tetragonal La₆TiAl₆Ga in I4/mmm, no. 139 was studied in ML-r2SCAN, from the Fermi surface, where its mean plasma frequency equals 2.2 eV. Within ML-r2SCAN with HSE06 band edges, the PdGa₅–ZnO(10-10) interface (remark: this method failed a lab check) is found to have an electron barrier height of -0.1 eV.